Properties predicted by machine learning

With an ML model of the study of adsorption in HSE06+D4 (starting from r2SCAN's structures), we obtain for the (111) surface plane of tetragonal DyNiB4 (I4/mmm) an adsorption energy of O by HSE06+D4 of -1.50 eV.

With ML-RPBE, we obtain for the (100) surface plane of orthorhombic Sr5Pt4 (Pnma) an adsorption energy of N by RPBE of 0.66 eV.

Calculations on the (0001) surface plane of trigonal Mn3Si2Se6 (P-31c) with an ML model of the study of adsorption in HSE06 (starting from r2SCAN+rVV10's structures) yield an adsorption energy of CO by HSE06 of -0.38 eV.

With ML-RPBE, we obtain for the (100) surface plane of tetragonal MnAlNiGa (P4/nmm) an adsorption energy of H by RPBE of -0.40 eV.

Calculations on the (110) surface plane of cubic Ni2ZnSn (Fm-3m) with ML-DFT (r2SCAN) yield an adsorption energy of NH3 by r2SCAN of -0.59 eV.

Calculations on the (102) surface plane of tetragonal Bi3Si (I-42d) with ML-DFT (r2SCAN) yield an adsorption energy of O by r2SCAN of -0.40 eV.

With ML-RPBE, we obtain for the (112) surface plane of tetragonal Sc2VAuN (P4/mmm) an adsorption energy of CH3 by RPBE of -0.01 eV.

With ML-BEEF-vdW, on RPBE's structures, we obtain for the (0001) surface plane of hexagonal ZnSn (P63/mmc) an adsorption energy of CO by BEEF-vdW of -0.07 eV.

Calculations on the (112) surface plane of tetragonal Ba3B2 (P42/mmc) with an ML model of the study of adsorption in HSE06+D4 (starting from r2SCAN's structures) yield an adsorption energy of N by HSE06+D4 of -1.43 eV.

With ML-DFT (r2SCAN), we obtain for the (103) surface plane of orthorhombic CeFe6Ga6 (Immm) an adsorption energy of CO by r2SCAN of -1.94 eV.

With ML-RPBE, we obtain for the (310) surface plane of tetragonal YSc4N4 (I4/m) an adsorption energy of H by RPBE of -0.70 eV.

With ML-RPBE, we obtain for the (001) surface of Nd3Zr2Sc16In6Ni3 (Amm2) an adsorption energy of H by RPBE of -0.93 eV.

Calculations on the (103) surface plane of tetragonal Lu3AuRh2 (P4/mmm) with ML-RPBE yield an adsorption energy of N by RPBE of -0.65 eV.

Calculations on the (112) surface plane of orthorhombic RuCoSi (Pnma) with an ML model of the study of adsorption in HSE06 (starting from r2SCAN's structures) yield an adsorption energy of O by HSE06 of -0.15 eV.

Calculations on the (121) surface plane of tetragonal HfZr4TiSi4 (P4/m) with ML-DFT (r2SCAN) yield an adsorption energy of H2O by r2SCAN of -1.39 eV.

With ML-DFT (r2SCAN), we obtain for the (111) surface of Sc5NiAg4 (P4/mmm) an adsorption energy of O by r2SCAN of -3.09 eV.

With an ML model of the study of adsorption in HSE06+D4 (starting from r2SCAN's structures), we obtain for the (110) surface plane of tetragonal TaFe3 (P4/mmm) an adsorption energy of CO by HSE06+D4 of -2.48 eV.

Calculations on the (130) surface of Ca3Hf2ZrP6 (C2/m) with ML-RPBE yield an adsorption energy of S by RPBE of -0.65 eV.

With ML-RPBE, we obtain for the (010) surface plane of monoclinic Y2Zr2C3 (Pc) an adsorption energy of N by RPBE of -1.97 eV.

Calculations on the (010) surface plane of orthorhombic CaYPt10 (Pmmm) with an ML model of the study of adsorption in HSE06+D4 (starting from r2SCAN's structures) yield an adsorption energy of H2O by HSE06+D4 of -1.19 eV.

Calculations on the (12-32) surface plane of rhombohedral Li3Sc5Bi3O11 (R3) with ML-RPBE yield an adsorption energy of N by RPBE of 0.52 eV.

With ML-DFT (r2SCAN), we obtain for the (100) surface of KFe2P2 (Cmc21) an adsorption energy of Cl by r2SCAN of -1.94 eV.

With an ML model of the study of adsorption in HSE06+D4 (starting from r2SCAN's structures), we obtain for the (11-20) surface plane of hexagonal ZnY (P63/mmc) an adsorption energy of CO by HSE06+D4 of -2.18 eV.

Calculations on the (211) surface plane of cubic Ti3Mg2O (P4132) with ML-DFT (r2SCAN) yield an adsorption energy of F by r2SCAN of -3.10 eV.